The ML-estimated mean atomic volume of CaFe3As3O13 is close to 13.18 Å³ per atom.
In contrast, LiTl0.18Au2.82 has an ML-estimated volume per atom of 16.17 Å³ per atom.
Moreover, V3As4Pb2O17 has an ML-estimated mean atomic volume of 13.21 Å³.
The ML-estimated volume per atom of Ca2Ge3ZnO9 equals 12.14 Å³.
The ML-estimated average atomic volume of Li3TiNb3Br2O16 (room temperature) is 13.6 Å³/atom.
> what's the room-temperature ML-estimated volume per atom of Ni8Sb8HS?
16.95 Å^3
The ML-estimated volume per atom of LiIrGeO5 is roughly 10.7 Å³.
Cs2RbBiCl6 has a room-temperature ML-estimated mean atomic volume of 36 Å^3.
For Rb5As3O3F14: ML-estimated volume per atom ≈ 18.14 Å^3
The ML-estimated volume per atom of SrIn2P1.29Sb0.71 is roughly 28.3 Å³.
Similarly, the ML-estimated volume per atom of Li3TlC7N2O6 is 12.95 Å³.
Figure 3. Structure of Nb4N, whose ML-estimated atomic volume is 15.91 Å^3.